OsB2 on O-terminated diamond(001) was studied in ML-r2SCAN with HSE06 band edges (remark: this method failed a lab check), where its hole Schottky barrier equals 2.31 eV.

Ba2SeS (space group I41/amd) was studied in ML-r2SCAN and r2SCAN+rVV10, where its electronic polarizability volume equals 18.6 Å³ per formula unit.

Within ML-r2SCAN meta-GGA, orthorhombic B2 Ba3 Ir2 P4 Ru4 (space group Fddd, No. 70) is found to have an interband ε$_{2}$ at 0.75 eV of 17.2.

LaSr2B2N (space group I4/mmm) was studied in ML-r2SCAN meta-GGA, where its optical reflectivity R at 650 nm equals 42.4 %.

Within ML-r2SCAN meta-GGA, cubic Al1 F6 Hg1 Rb1 (space group P$\bar{4}$3m, No. 215) is found to have a ΔE(VB1–VB2) of 0.003 eV.

rhombohedral Eu5 P4 Sr15 Te16 (space group R3m, No. 160) was studied in ML-r2SCAN+rVV10, where its elastic tensor component C$_{33}$ equals 64 GPa.

tetragonal Ca1 Cu2 Po4 Sn1 (space group P$\bar{4}$2m, No. 111) was studied in ML-r2SCAN+rVV10, where its vibrational Helmholtz free energy at 50 K equals 16.6 meV per atom.

orthorhombic Bi2 Ir1 O8 Si1 (space group Cmmm, No. 65) was studied in ML-r2SCAN meta-GGA, where its Poisson coefficient equals 0.319.

Within ML-r2SCAN meta-GGA, NaBrO3 (space group Pnma) is found to have a first-moment Debye temperature of 632 K.

Within ML-r2SCAN+U shifted to the HSE06 gap, cobalt talc (Co$_{3}$Si$_{4}$O$_{10}$(OH)$_{2}$) (space group P$\bar{1}$, No. 2) is found to have an ideal solar cell efficiency for a 0.5 μm thick absorber with direct absorption only of 0.0 %.

Li2Sc2TiAg27 (space group Pbam) was studied in ML-r2SCAN meta-GGA, where its V/N equals 17.4 Å³ per atom.

trigonal Ag4 F30 Ge5 K6 (space group P$\bar{3}$m1, No. 164) was studied in ML-r2SCAN meta-GGA, where its vibrational Helmholtz free energy at 100 K equals 43.8 meV per atom.

CaPdGe2 (space group Cmcm) was studied in ML-r2SCAN meta-GGA, where its Young's modulus of elasticity equals 74 GPa.

tetragonal Ba2 Ni1 O6 W1 (space group I4/m, No. 87) was studied in ML-r2SCAN+U, where its vibrational Helmholtz free energy at 50 K equals 57.3 meV per atom.

Within ML-r2SCAN meta-GGA, MgNi2Pd8 (space group P-1) is found to have a saturation magnetic polarisation J$_{s}$ of 0.279 T.

Within ML-r2SCAN+rVV10, hexagonal Mn1 Sb2 Sc6 (space group P$\bar{6}$2m, No. 189) is found to have a logarithmic volume derivative of the magnetic moment of 0.88.

orthorhombic Ga2 Mo1 Nb1 Pt1 (space group Pca2$_{1}$, No. 29) was studied in ML-r2SCAN meta-GGA, where its compressional wave velocity equals 5.27 km s⁻¹.

rhombohedral Ca1 Fe4 P4 Zr1 (space group R3m, No. 160) was studied in ML-r2SCAN meta-GGA, where its θ$_{Debye}$ equals 477 K.

tetragonal N1 Y2 (space group I4$_{1}$/amd, No. 141) was studied in ML-DFT (PBEsol), where its Young's modulus of elasticity equals 145 GPa.

monoclinic C$_{7}$H$_{6}$N$_{2}$S$_{3}$ (space group P2$_{1}$/c, No. 14) was studied in ML-r2SCAN meta-GGA, where its m$_{pol}$ (holes) equals 4.6 m0.

Li2HgSiTe4 (space group I-42m) was studied in ML-r2SCAN+rVV10, where its first-moment Debye temperature equals 316 K.

Within ML-r2SCAN meta-GGA, VCoRuIr (space group Pmmm) is found to have a ρ of 13.1 g/cm3.

orthorhombic Cu1 Ga2 Pd1 Y1 (space group Imm2, No. 44) was studied in ML-r2SCAN meta-GGA, where its visible light transmission (VLT) through a 10 nm film equals 38.4 %.